Surrogate-model predictions

estimated HSE06 predicts that a single Sn atom replacing W immediately neighbouring a single F interstitial in bulk 2H-WSe2 (remark: shallow levels aren't counted) has a ε(-1/-2) referenced to the valence band edge of 0.78 eV.
estimated HSE06 gives the Y-on-Zr substitution with F substituting for O as its nearest neighbour in zircon, ZrSiO4 (remark: shallow levels aren't counted) a +1/0 level relative to the VBM of 0.05 eV.
surrogate HSE06 gives Nb on Hf's site next to interstitial F in monoclinic HfO2 (remark: shallow levels aren't counted) a +1/0 thermodynamic level (from VBM) of 0.9 eV.
surrogate HSE06 gives a vacancy of Si next to interstitial C in zinc-blende SiGe (an ordered alloy) (remark: shallow levels aren't counted) a thermodynamic charge transition level (-1/-2) from the valence band of 0.83 eV.
ML-estimated HSE06 gives a vacancy on the Si sublattice directly beside one Ca atom in place of a host Si atom in alpha-quartz SiO2 (space group P3221) (remark: shallow levels aren't counted) a transition level for -4/-6 relative to the VBM of 6.42 eV.
ML-HSE06 predicts that the La_Si-F_i complex in diamond cubic Si (remark: shallow levels aren't counted) has a location of ε(+1/0) above the valence band edge of 0.42 eV.
ML-estimated HSE06 predicts that a nearest-neighbor pair of Zr replacing a Si atom and As substituting for N in β-Si3N4 (space group P63/m) (remark: shallow levels aren't counted) has a transition level above valence band (+2/+1) of 0.99 eV.
estimated HSE06 gives Fe on Al's site next to interstitial N in wurtzite AlN (space group P63mc) (remark: shallow levels aren't counted) a transition level above valence band (0/-1) of 2.89 eV.
estimated HSE06 predicts that Be on the Si site beside Al in place of one Si atom in 3C-SiC (remark: shallow levels aren't counted) has a (-2/-3) level measured from the valence band maximum of 1.86 eV.
surrogate HSE06 predicts that the V_Mg-V_Mg complex in rock-salt MgO (remark: shallow levels aren't counted) has a -2/-3 ionization level above the VBM of 2.05 eV.
ML-predicted HSE06 predicts that Ca on Al's site next to interstitial N in α-Al2O3 (space group R-3c) (remark: shallow levels aren't counted) has a 0/-1 charge-state transition energy above the VBM of 3.39 eV.
ML-predicted HSE06 predicts that the Fe_i defect in the first coordination shell of C substituting for Ga in zinc-blende GaAs (remark: shallow levels aren't counted) has a ε(0/-1) referenced to the valence band edge of 1.15 eV.